Estimated by a model fitted to DFT

Calculations on Mn on Y's site next to Mo on Y's site in cubic Y2O3 (space group Ia-3) with ML-predicted HSE (remark: shallow levels aren't counted) yield a (+4/+3) transition level above the valence band of 0.89 eV.
Calculations on the ($\mathrm{Li_{C}}$–$\mathrm{N_{C}}$) defect complex in 4H-carborundum (space group P6$_3$mc) with surrogate HSE (remark: shallow levels aren't counted) yield a (+1/0) donor level above the valence band of 0.97 eV.
With ML-HSE, we obtain for Al on Si's site next to a vacancy of Si in alpha-quartz SiO2 (space group P3221) (remark: shallow levels aren't counted) a (-1/-2) double acceptor level above the valence band of 4.63 eV.
With ML-estimated HSE, we obtain for the ($\mathrm{F_{Se}}$–$\mathrm{N_{Se}}$) defect complex in 2H-tungsten(IV) selenide (remark: shallow levels aren't counted) a (0/-1) acceptor level above the valence band of 1.26 eV.
Calculations on the ($\mathrm{F_{i}}$–$\mathrm{N_{i}}$) defect complex in zinc-blende Si$_{0.5}$Ge$_{0.5}$ (ordered arrangement of the alloy atoms) with estimated HSE (remark: shallow levels aren't counted) yield a (0/-2) transition level above the valence band of 0.98 eV.
With ML-estimated HSE, we obtain for the ($\mathrm{Al_{Ge}}$–$\mathrm{Mg_{Ge}}$) defect complex in alpha-quartz germanium oxide (space group P3$_1$21) (remark: shallow levels aren't counted) a (-1/-2) double acceptor level above the valence band of 3.38 eV.
Calculations on the ($\mathrm{Pd_{Si}}$–$\mathrm{Ni_{i}}$) defect complex in diamond cubic elemental silicon with ML-HSE (remark: shallow levels aren't counted) yield a (0/-1) acceptor level above the valence band of 0.83 eV.
With ML-predicted HSE, we obtain for the ($\mathrm{F_{O}}$–$\mathrm{Sr_{Mg}}$) defect complex in rock-salt magnesia (remark: shallow levels aren't counted) a (+1/0) donor level above the valence band of 6.28 eV.